Output of a DFT surrogate for known or invented materials (not first-principles results):

TiTe₂/1L BiOBr by ML-r2SCAN+rVV10 → rigid work of separation 0.22 J/m2
monolayer h-BN on Pt(110) by ML-r2SCAN+rVV10 → rigid work of separation 0.71 J/m2
monolayer SnS2 on Ag(100) by ML-r2SCAN+rVV10 → rigid work of separation 0.94 J/m2
Al (111)/1L SnSe by ML-r2SCAN+rVV10 → rigid work of separation 0.61 J/m2
Nb (110)/1L MoS₂ by ML-r2SCAN+rVV10 → rigid work of separation 2.29 J/m2
NbTe₂/1L MoSSe (Se side down) by ML-r2SCAN+rVV10 → rigid work of separation 0.30 J/m2
monolayer SnO on Re(0001) by ML-r2SCAN+rVV10 → rigid work of separation 1.65 J/m2
TaC (100)/1L WSe₂ by ML-r2SCAN+rVV10 → rigid work of separation 0.60 J/m2